Estimated by a model fitted to DFT

tetragonal AgGaSe2(101)/orthorhombic Ba3P4(110) stack by surrogate r2SCAN+rVV10 → work of separation W_sep 0.83 J m-2
trigonal Ta2C(01-11)/orthorhombic Ti6Ge5(010) stack by surrogate r2SCAN+rVV10 → work of separation W_sep 3.11 J m-2
P-6m2 MoC(10-10) on Cmcm YSi(111) by surrogate r2SCAN+rVV10 → work of separation W_sep 3.27 J m-2
hexagonal YB2(10-10)/orthorhombic SrGa2Te4(010) stack by surrogate r2SCAN+rVV10 (remark: this method failed a lab check: work of separation) → work of separation W_sep 1.37 J m-2
hexagonal Nb3Se4(10-10)/rhombohedral GaF3(10-14) stack by surrogate r2SCAN+rVV10 (remark: this method failed a lab check: work of separation) → work of separation W_sep 1.21 J m-2
hexagonal Er(0001)/tetragonal MnGa(001) stack by surrogate r2SCAN+rVV10 → work of separation W_sep 3.1 J m-2
Fd-3m Si(111) on R-3m NaErS2(0001) by surrogate r2SCAN+rVV10 → work of separation W_sep 0.8 J m-2
orthorhombic Sn2S3(001)/cubic MgO(100) stack by surrogate r2SCAN+rVV10 → work of separation W_sep 0.36 J m-2
LiTaO3(10−10) (lithium niobate type)–Co(0001) interface by surrogate r2SCAN+rVV10 (remark: this method failed a lab check: a work of adhesion's change between two substrates) → work of separation W_sep 1.38 J m-2
cubic CoSi(110)/monoclinic Ni5Ge3(100) stack by surrogate r2SCAN+rVV10 → work of separation W_sep 3.56 J m-2
orthorhombic NiSi(011)/orthorhombic YSi(001) stack by surrogate r2SCAN+rVV10 → work of separation W_sep 2.65 J m-2
hexagonal Os(10-10)/orthorhombic Sb2Se3(101) stack by surrogate r2SCAN+rVV10 (remark: this method failed a lab check: work of separation) → work of separation W_sep 1.99 J m-2
cubic Pb(100)/orthorhombic Li2PdO2(001) stack by surrogate r2SCAN+rVV10 (remark: this method failed a lab check: work of separation) → work of separation W_sep 0.41 J m-2
rhombohedral Sr3V2O8(0001)/rhombohedral Sb2Te3(0001) stack by surrogate r2SCAN+rVV10 → work of separation W_sep 0.31 J m-2
tetragonal HfH2(112)/orthorhombic SrSnO3(001) stack by surrogate r2SCAN+rVV10 (remark: this method failed a lab check: work of separation) → work of separation W_sep 3.35 J m-2
cubic SrHg(111)/monoclinic HfSe3(001) stack by surrogate r2SCAN+rVV10 (remark: this method failed a lab check: work of separation) → work of separation W_sep 1.58 J m-2
cubic PaIr3(100)/monoclinic As2Te3(100) stack by surrogate r2SCAN+rVV10 (remark: this method failed a lab check: work of separation) → work of separation W_sep 3.16 J m-2
tetragonal CdGeAs2(110)/monoclinic XeF4(10-2) stack by surrogate r2SCAN+rVV10 → work of separation W_sep 1.24 J m-2
Fm-3m Rh(100) on P42/mnm IrO2(100) by surrogate r2SCAN+rVV10 → work of separation W_sep 3.35 J m-2
rhombohedral Cs2O(0001)/hexagonal GaN(0001)B stack by surrogate r2SCAN+rVV10 → work of separation W_sep 0.85 J m-2
YF3(111) (β-YF3 type)–Y(0001) interface by surrogate r2SCAN+rVV10 (remark: this method failed a lab check: a work of adhesion's change between two substrates) → work of separation W_sep 1.21 J m-2
ZrO2(101) (tetragonal zirconia structure)–Sr(111) interface by surrogate r2SCAN+rVV10 (remark: this method failed a lab check: a work of adhesion's change between two substrates) → work of separation W_sep 0.94 J m-2
I4/mmm In(101) on I41md NbP(101) by surrogate r2SCAN+rVV10 → work of separation W_sep 2.05 J m-2
cubic VTc(110)/tetragonal ZnSnSb2(110) stack by surrogate r2SCAN+rVV10 (remark: this method failed a lab check: work of separation) → work of separation W_sep 2.44 J m-2